ML-r2SCAN meta-GGA gives VRh3Ni12 (P4/mmm) a ρ_calc of 10 g/cm³.
ML-r2SCAN meta-GGA gives Hf6Si4Ni6Mo9 (C2/m) a ρ_calc of 11 g/cm³.
ML-r²SCAN+rVV10 gives K2UPuSe4 (P2/m) a ρ_calc of 6.1 g/cm³.
ML-r2SCAN meta-GGA gives VCoMnIr (F-43m) a ρ_calc of 11 g/cm³.
ML-r2SCAN meta-GGA gives NdAu3B (Immm) a ρ_calc of 13 g/cm³.
ML-r2SCAN meta-GGA gives GeP3Ru4Rh4 (I4/mmm) a ρ_calc of 10 g/cm³.
ML-r2SCAN meta-GGA gives RbAlSiSe4 (I-4) a ρ_calc of 3.5 g/cm³.
ML-r2SCAN meta-GGA gives Ca16La24ZnGe23 (C2/m) a ρ_calc of 5.0 g/cm³.
ML-r²SCAN+rVV10 gives HgInSe (Cmcm) a ρ_calc of 7.9 g/cm³.
ML-r²SCAN+rVV10 predicts that KNaAuAs (P21/m) has a ρ_calc of 5.4 g/cm³.
ML-r2SCAN meta-GGA predicts that Na2AlMn3S8 (R-3m) has a ρ_calc of 2.9 g/cm³.
ML-r2SCAN meta-GGA predicts that Nb9PdAs7 (P-6) has a ρ_calc of 8.3 g/cm³.
ML-r2SCAN meta-GGA predicts that MgPdPt (Pnma) has a ρ_calc of 12 g/cm³.
ML-r2SCAN meta-GGA gives Sr6YScAl6 (P2) a ρ_calc of 3.2 g/cm³.
ML-r2SCAN meta-GGA predicts that Y3PdSn3Ge2 (P-62m) has a ρ_calc of 7.0 g/cm³.
ML-r²SCAN+rVV10 gives Sr5As3H (P63/mcm) a ρ_calc of 4.6 g/cm³.
ML-r2SCAN meta-GGA predicts that Gd4Zn2Ga6Co9Rh3 (R-3m) has a ρ_calc of 9 g/cm³.
ML-r2SCAN meta-GGA predicts that MnCr2SnSe6 (R3) has a ρ_calc of 5.7 g/cm³.
ML-r2SCAN meta-GGA gives AlGaTe3 (Cc) a ρ_calc of 4.9 g/cm³.
ML-r²SCANh gives Sr23SnW7MoO48 (P-1) a ρ_calc of 6.1 g/cm³.
ML-r²SCAN+rVV10 predicts that RbZnCl3 (Pnma) has a ρ_calc of 3.3 g/cm³.
ML-r2SCAN meta-GGA gives Sr3CrN4 (Pnma) a ρ_calc of 4.7 g/cm³.
ML-r2SCAN meta-GGA predicts that B9InAl2 (P4/mmm) has a ρ_calc of 3.8 g/cm³.
ML-r²SCAN+U predicts that Ca2BSbO6 (P1) has a ρ_calc of 4.3 g/cm³.
ML-r2SCAN meta-GGA predicts that HfTaAg6 (P-6m2) has a ρ_calc of 12 g/cm³.
ML-r2SCAN meta-GGA gives HfPZn2 (Fm-3m) a ρ_calc of 8.8 g/cm³.
ML-HSEsol gives Ag8DyGa7Se8S8 (P1) a ρ_calc of 5.5 g/cm³.
ML-r2SCAN meta-GGA gives LiY6In3Se14 (P3) a ρ_calc of 5.2 g/cm³.
ML-r2SCAN meta-GGA gives Zr12Sn2ReSiO32 (C2) a ρ_calc of 6.2 g/cm³.
ML-r²SCAN+rVV10 predicts that C13H23ClO (R3c) has a ρ_calc of 1.3 g/cm³.
ML-r²SCAN+rVV10 gives MgZn4O2S3 (Cmc21) a ρ_calc of 4.3 g/cm³.
ML-r2SCAN meta-GGA gives CuNi6Se8 (Cm) a ρ_calc of 6.6 g/cm³.